Machine-learning estimates, not calculations

γ′-Cu3Al(021) on top of rhombohedral RbLuSe2(10-11) | surrogate r2SCAN+rVV10 (remark: this method failed a lab check: work of separation) | ideal work of separation (W_sep) 0.6 J m⁻²
Ru(0001) on Li3PO4(110) (lithiophosphate structure) | surrogate r2SCAN+rVV10 (remark: this method failed a lab check: a work of adhesion's change between two substrates) | separation work 0.8 J m⁻²
cubic cesium chloride (110) on top of ferroelectric orthorhombic hafnium oxide (110) | surrogate r2SCAN+rVV10 | ideal work of separation (W_sep) 0.7 J m⁻²
P63/mmc Ru(10-11) on C2/c BiO2(100) | surrogate r2SCAN+rVV10 (remark: this method failed a lab check: work of separation) | ideal work of separation (W_sep) 1.8 J m⁻²
tetragonal CoPt(001) on top of antiperovskite Ti3AlN(100) | surrogate r2SCAN+rVV10 | ideal work of separation (W_sep) 4.6 J m⁻²
cubic titanium nitride (100) on top of antifluorite dirhodium phosphide (100) | surrogate r2SCAN+rVV10 | ideal work of separation (W_sep) 3.2 J m⁻²
rhombohedral RbHoSe2(10-14) on top of tetragonal copper gallium sulfide (101) | surrogate r2SCAN+rVV10 | ideal work of separation (W_sep) 0.6 J m⁻²
I4/mmm Gd2BiO2(103) on Cmcm NbB(010) | surrogate r2SCAN+rVV10 | ideal work of separation (W_sep) 2.6 J m⁻²
γ′-Cu3Al(001) on top of tetragonal ditantalum silicide (112) | surrogate r2SCAN+rVV10 | ideal work of separation (W_sep) 3.9 J m⁻²
Ibam V6Si5(010) on R-3c ScBO3(10-14) | surrogate r2SCAN+rVV10 (remark: this method failed a lab check: work of separation) | ideal work of separation (W_sep) 1.5 J m⁻²
MAX-phase Ti2GaN(0001) on top of monazite neodymium phosphate (010) | surrogate r2SCAN+rVV10 (remark: this method failed a lab check: work of separation) | ideal work of separation (W_sep) 1.7 J m⁻²
kesterite Cu2ZnGeTe4(001) on top of spinel zinc rhodium oxide (100) | surrogate r2SCAN+rVV10 | ideal work of separation (W_sep) 1.9 J m⁻²
Pm-3m TmIn3(110) on Fm-3m Ag(110) | surrogate r2SCAN+rVV10 | ideal work of separation (W_sep) 1.9 J m⁻²
tetragonal copper gallium sulfide (110) on top of cubic lead sulfide (110) | surrogate r2SCAN+rVV10 | ideal work of separation (W_sep) 0.6 J m⁻²
cubic NiMnSb(110) on top of hexagonal InGaO3(0001) | surrogate r2SCAN+rVV10 (remark: this method failed a lab check: work of separation) | ideal work of separation (W_sep) 1.8 J m⁻²
tetragonal Ta3B2(100) on top of cubic SiC2N4(110) | surrogate r2SCAN+rVV10 (remark: this method failed a lab check: work of separation) | ideal work of separation (W_sep) 1.2 J m⁻²
body-centered tetragonal indium(101) on top of rhombohedral bismuth ferrite (11-20) | surrogate r2SCAN+rVV10 (remark: this method failed a lab check: work of separation) | ideal work of separation (W_sep) 1 J m⁻²
tetragonal Nb4O5(100) on top of orthorhombic silver selenate (011) | surrogate r2SCAN+rVV10 (remark: this method failed a lab check: work of separation) | ideal work of separation (W_sep) 2.2 J m⁻²
P63/mmc Nb2AlC(10-10) on I41md TaAs(103) | surrogate r2SCAN+rVV10 | ideal work of separation (W_sep) 1.9 J m⁻²
orthorhombic zinc silicon nitride (100) on top of orthorhombic Na2PtO2(011) | surrogate r2SCAN+rVV10 | ideal work of separation (W_sep) 1.6 J m⁻²
B2 VTc(110) on top of tetragonal barium titanate (100) | surrogate r2SCAN+rVV10 (remark: this method failed a lab check: work of separation) | ideal work of separation (W_sep) 2.5 J m⁻²
I4/mmm Pt2Si(100) on I4/mmm Y2BiO2(103) | surrogate r2SCAN+rVV10 | ideal work of separation (W_sep) 1.8 J m⁻²
cubic potassium tantalate (110) on top of trigonal cadmium metaarsenate (10-11) | surrogate r2SCAN+rVV10 | ideal work of separation (W_sep) 0.8 J m⁻²
C2/m Hf2Te(001) on Fd-3m LaPt2(110) | surrogate r2SCAN+rVV10 | ideal work of separation (W_sep) 1.9 J m⁻²
P63/mmc Ti2AlC(0001) on R-3m RbSmS2(0001) | surrogate r2SCAN+rVV10 (remark: this method failed a lab check: work of separation) | ideal work of separation (W_sep) 0.4 J m⁻²
rhombohedral aluminum fluoride (10-14) on top of cubic titanium nickel tin (110) | surrogate r2SCAN+rVV10 | ideal work of separation (W_sep) 1 J m⁻²
P6/mmm TaB2(0001) on P4/mmm CuAu(101) | surrogate r2SCAN+rVV10 | ideal work of separation (W_sep) 4.1 J m⁻²
P63/mmc C(0001) on Pm-3n Nb3Au(111) | surrogate r2SCAN+rVV10 | ideal work of separation (W_sep) 1.2 J m⁻²
Td-TaIrTe4(001) on top of B2 VTc(111) | surrogate r2SCAN+rVV10 | ideal work of separation (W_sep) 1.8 J m⁻²
bcc potassium(100) on top of bcc sodium(100) | surrogate r2SCAN+rVV10 | ideal work of separation (W_sep) 0.3 J m⁻²
strontium(111) on a Ti-terminated titanium aluminum carbide 312 (0001) substrate | surrogate r2SCAN+rVV10 (remark: this method has passed no lab check, and failed one on pairs that react) | separation work 1.8 J m⁻²
trigonal CuScS2(11-20) on top of hexagonal Al5C3N(0001) | surrogate r2SCAN+rVV10 | ideal work of separation (W_sep) 1 J m⁻²